Throughout this document, values are a machine-learned model's estimates of what the named functional would produce, not calculations or measurements. Some random noise has been added.

For substitutional Sn on the Si site sitting between the TaB film and the SiGe(110) surface (remark: an idealized interface), the surrogate DFT-r2SCAN segregation energy is -0.2 eV.
For the interface segregation energy (referenced to the dopant inside the semiconductor, negative if the best interface site attracts it) of one Cu atom in an interstitial position at the plane of contact between PdCu and Ge(100) (remark: an idealized interface), surrogate DFT-r2SCAN yields about -1.39 eV.
Property: segregation energy; system: the Zr5Pb3/Si(100) interface with substitutional P (remark: an idealized interface); surrogate DFT-r2SCAN value: about -1.1 eV.
[surrogate DFT-r2SCAN] The solute segregation energy (energy with the dopant at its preferred interface site less that with it in the semiconductor) for In substituting for Si at the interface of Ta2C on Si(100) (remark: an idealized interface) is -0.8 eV.
Within surrogate DFT-r2SCAN, the minimum segregation energy (interface minus semiconductor interior, at the most favourable site) for interstitial Zr at the Si(100) face beneath a layer of Y5Ge3 (remark: an idealized interface) comes to about -1.17 eV.
